Estimated by a model fitted to DFT

crystal  method  remark  interfacial work of separation [J/m²]
cubic CdSe(110)/tetragonal Ca2ZnN2(001) interface  ML-predicted r2SCAN+rVV10  -  0.63
tetragonal TiAl(101)/Fe2P-type Pd2Si(11-21) interface  ML-predicted r2SCAN+rVV10  -  3.52
Cmce Ba5Sb4(100) on R-3m Ba2PCl(10-14)  ML-predicted r2SCAN+rVV10  -  0.57
orthorhombic YGe(111)/cubic TiN(100) interface  ML-predicted r2SCAN+rVV10  -  1.13
cubic Cu3NbS4(110)/orthorhombic LaScO3(100) interface  ML-predicted r2SCAN+rVV10  -  0.9
A15 Cr3Si(110)/tetragonal LuVO4(100) interface  ML-predicted r2SCAN+rVV10  this method failed a lab check: work of separation  2.34
Pm-3m CoAl(110) on P-3m1 Ag2F(01-11)  ML-predicted r2SCAN+rVV10  -  2.21
cubic BeS(110)/rhombohedral MgPdF6(01-12) interface  ML-predicted r2SCAN+rVV10  -  0.81
rhombohedral Th3N4(0001)/cubic Li2Te(111) interface  ML-predicted r2SCAN+rVV10  -  0.78
hexagonal Sc5Ge3(10-11)/tetragonal BaTiO3(210) interface  ML-predicted r2SCAN+rVV10  this method failed a lab check: work of separation  2.21
P-6m2 GaSe(0001) on Fm-3m PbTe(100)  ML-predicted r2SCAN+rVV10  -  0.27
TiSi2(111) (Fddd)/wurtz-stannite AgCd2GaS4(100) interface  ML-predicted r2SCAN+rVV10  this method failed a lab check: work of separation  1.02
cubic KZnF3(110)/tetragonal ZnSnP2(110) interface  ML-predicted r2SCAN+rVV10  -  0.82
cubic GeTe(100)/cubic TiPtGe(100) interface  ML-predicted r2SCAN+rVV10  -  1.9
Pm-3m Ca3SnO(100) on Fddd RuGa2(111)  ML-predicted r2SCAN+rVV10  -  1.48
cubic CuI(110)/NaCl-type NaI(100) interface  ML-predicted r2SCAN+rVV10  -  0.17
tetragonal MnGa(001)/TiAl3-type NbGa3(101) interface  ML-predicted r2SCAN+rVV10  -  3.44
orthorhombic RuP2(001)/triclinic In4Sn3O12(001) interface  ML-predicted r2SCAN+rVV10  -  1.92
monoclinic ZrTe3(001)/tetragonal AgLaOS(102) interface  ML-predicted r2SCAN+rVV10  this method failed a lab check: work of separation  0.53
film of Pt(111) on polar orthorhombic hafnia-type ZrO2(100)  ML-predicted r2SCAN+rVV10  this method failed a lab check: a work of adhesion's change between two substrates  1.44
WC-type ZrTe(10-10)/tetragonal KN3(112) interface  ML-predicted r2SCAN+rVV10  this method failed a lab check: work of separation  0.27
P63/mmc Ti2AlN(0001) on I4/mcm Zr2Ni(211)  ML-predicted r2SCAN+rVV10  -  4.06
Pnma LaScO3(001) on R3m BaTiO3(11-20)  ML-predicted r2SCAN+rVV10  -  2.79
tetragonal BaMoO4(001)/tetragonal ZnSiAs2(100) interface  ML-predicted r2SCAN+rVV10  -  0.35